Estimates for ideal, clean interfaces

Q: What does ML-r2SCAN+rVV10 give for MoSi2(001) on In(101)?
A: The work of separation is 1.5 J/m².

Q: What does ML-r2SCAN+rVV10 give for R-3m PdCoO2(0001) on P41212 TeO2(110) (remark: this method failed a lab check: work of separation)?
A: The work of separation is 2 J/m².

Task: estimate the ML-r2SCAN+rVV10 result for Tc(0001) on YAg(100).
Answer: work of separation 3.6 J/m²

Q: What does ML-r2SCAN+rVV10 give for Ba2ZrS4(001) on BaNiO3(11-20)?
A: The work of separation is 0.8 J/m².

Task: estimate the ML-r2SCAN+rVV10 result for SrHg(110) on NbTe4(100).
Answer: work of separation 1.3 J/m²

Task: estimate the ML-r2SCAN+rVV10 result for Fm-3m Al(100) on P-6m2 MoC(10-11).
Answer: work of separation 3.5 J/m²

Task: estimate the ML-r2SCAN+rVV10 result for Rh2P(110) on WN(10-10).
Answer: work of separation 1.8 J/m²

Task: estimate the ML-r2SCAN+rVV10 result for AuSn4(110) on TiSe(10-10).
Answer: work of separation 1.1 J/m²

Task: estimate the ML-r2SCAN+rVV10 result for ZrPtGe(100) on Cu2HgSiS4(010) (remark: this method failed a lab check: work of separation).
Answer: work of separation 2.3 J/m²

Task: estimate the ML-r2SCAN+rVV10 result for P21/c Pd7Se2(001) on Fm-3m BaO(100) (remark: this method failed a lab check: work of separation).
Answer: work of separation 1.2 J/m²

Task: estimate the ML-r2SCAN+rVV10 result for GeAsSe(001) on CdCN2(01-12).
Answer: work of separation 0.3 J/m²

Q: What does ML-r2SCAN+rVV10 give for Pm-3m Ni3Si(111) on R-3m LiCoO2(0001) (remark: this method failed a lab check: work of separation)?
A: The work of separation is 0.9 J/m².

Task: estimate the ML-r2SCAN+rVV10 result for Pt(100) on YB4(100).
Answer: work of separation 4 J/m²

Q: What does ML-r2SCAN+rVV10 give for CaF2(111) on CaMg2As2(10-11)?
A: The work of separation is 0.5 J/m².

Q: What does ML-r2SCAN+rVV10 give for Nb2C(100) on AgInSe2(101) (remark: this method failed a lab check: work of separation)?
A: The work of separation is 2.4 J/m².

Q: What does ML-r2SCAN+rVV10 give for Pnma GeSe(100) on P-3m1 La2O3(0001)?
A: The work of separation is 0.5 J/m².